Estimates for ideal, clean interfaces

Crystal & Method & Remark & W$_{sep}$ [J/m2] \\
\hline
Li(110) in contact with ZnWO$_{4}$(010) & surrogate r2SCAN+rVV10 & this method failed a lab check: a work of adhesion's change between two substrates & 1.81 \\
monoclinic HfO$_{2}$(10-1) covered by tetragonal NbAs(103) & surrogate r2SCAN+rVV10 & this method failed a lab check: work of separation & 0.87 \\
orthorhombic InOF(100) covered by tetragonal CoPt(100) & surrogate r2SCAN+rVV10 & this method failed a lab check: work of separation & 1.61 \\
Ir(001) in contact with anatase-structured TiO$_{2}$(001) & surrogate r2SCAN+rVV10 & this method failed a lab check: a work of adhesion's change between two substrates & 1.77 \\
rhombohedral InSe(0001) covered by orthorhombic Ba$_{2}$ZnBi$_{2}$(110) & surrogate r2SCAN+rVV10 & - & 0.38 \\
R-3m B13C2(0001) on Pnna BiTaO4(100) & surrogate r2SCAN+rVV10 & this method failed a lab check: work of separation & 2.76 \\
R-3m PtCoO2(0001) on P4/nmm LiOH(001) & surrogate r2SCAN+rVV10 & this method failed a lab check: work of separation & 1.22 \\
P63/mmc Ru(10-10) on Fm-3m LaSe(100) & surrogate r2SCAN+rVV10 & - & 3.07 \\
P63/mmc CrSb(0001) on P42/mnm GeO2(100) & surrogate r2SCAN+rVV10 & this method failed a lab check: work of separation & 1.23 \\
orthorhombic AlGaN$_{2}$(010) [wurtzite (10-10)] covered by monoclinic ScTaO$_{4}$(010) & surrogate r2SCAN+rVV10 & - & 2.03 \\
Mo(110) in contact with zinc blende-structured BN(110) & surrogate r2SCAN+rVV10 & this method failed its lab check & 2.7 \\
cubic Ge(100) covered by cubic Na$_{2}$Se(111) & surrogate r2SCAN+rVV10 & - & 0.57 \\